Surrogate-model predictions

When hafnium dodecaboride (111) grown on HoTl(111) is calculated with ML-r2SCAN+rVV10, the W_sep is 3.8 J/m2.
When CaO2H2(0001) grown on strontium disulfide (001) is calculated with ML-r2SCAN+rVV10, the W_sep is 0.23 J/m2.
We ran ML-r2SCAN+rVV10 on P63/mmc Pt2Si3(0001) on P42/mnm FeF2(001) (remark: this method failed a lab check: work of separation) and found that its W_sep is 1.45 J/m2.
When CoPt(100) grown on zirconium dodecaboride (100) is calculated with ML-r2SCAN+rVV10, the W_sep is 4.5 J/m2.
We ran ML-r2SCAN+rVV10 on LaRu2(100) grown on YbIn(100) and found that its W_sep is 3.11 J/m2.
When the aluminum(001)/orthorhombic perovskite-type sodium tantalate (010) interface is calculated with ML-r2SCAN+rVV10 (remark: this method failed a lab check: a work of adhesion's change between two substrates), the W_sep is 0.62 J/m2.
We ran ML-r2SCAN+rVV10 on niobium arsenide (001) grown on Ti5Al2C3(0001) and found that its W_sep is 4.13 J/m2.
When Im-3m V(110) on P42/ncm AuI(001) is calculated with ML-r2SCAN+rVV10 (remark: this method failed a lab check: work of separation), the W_sep is 1.9 J/m2.
We ran ML-r2SCAN+rVV10 on titanium(10-11) grown on titanium aluminum carbide 312 (0001) and found that its W_sep is 4.06 J/m2.
When potassium(110) grown on holmium(0001) is calculated with ML-r2SCAN+rVV10, the W_sep is 0.72 J/m2.
When titanium aluminide (101) grown on osmium diantimonide (010) is calculated with ML-r2SCAN+rVV10 (remark: this method failed a lab check: work of separation), the W_sep is 2.41 J/m2.
We ran ML-r2SCAN+rVV10 on copper monotelluride (001) grown on nickel(111) and found that its W_sep is 1.49 J/m2.
We ran ML-r2SCAN+rVV10 on titanium(10-11) grown on HoHg(111) and found that its W_sep is 2.92 J/m2.
We ran ML-r2SCAN+rVV10 on Pa-3 FeS2(100) on P42/nmc HfO2(100) and found that its W_sep is 0.56 J/m2.
We ran ML-r2SCAN+rVV10 on lead(110) grown on Sc4C3(100) (remark: this method failed a lab check: work of separation) and found that its W_sep is 1.55 J/m2.
We ran ML-r2SCAN+rVV10 on yttrium monosilicide (111) grown on tantalum carbide (100) and found that its W_sep is 1.59 J/m2.
We ran ML-r2SCAN+rVV10 on BaPd(010) grown on hexagonal lanthanum(0001) and found that its W_sep is 1.03 J/m2.
We ran ML-r2SCAN+rVV10 on NbPd3(001) grown on palladium disulfide (001) (remark: this method failed a lab check: work of separation) and found that its W_sep is 2.36 J/m2.
We ran ML-r2SCAN+rVV10 on niobium phosphide (001) grown on Ga2AsP(100) [zincblende (110)] (remark: this method failed a lab check: work of separation) and found that its W_sep is 2.94 J/m2.
We ran ML-r2SCAN+rVV10 on RbHoS2(0001) grown on trigonal lanthanum oxide (0001) and found that its W_sep is 0.22 J/m2.
We ran ML-r2SCAN+rVV10 on the cerium(111)/β-YF3-type yttrium fluoride (010) interface (remark: this method failed a lab check: a work of adhesion's change between two substrates) and found that its W_sep is 0.74 J/m2.
We ran ML-r2SCAN+rVV10 on LiZn(100) grown on YNi2(111) and found that its W_sep is 2.24 J/m2.
When yttrium tetraboride (100) grown on dimolybdenum carbide (101) is calculated with ML-r2SCAN+rVV10, the W_sep is 3.8 J/m2.
We ran ML-r2SCAN+rVV10 on the iridium(111)/MnP-type nickel monosilicide (111) interface (remark: this method has passed no lab check, and failed one on pairs that react) and found that its W_sep is 4.37 J/m2.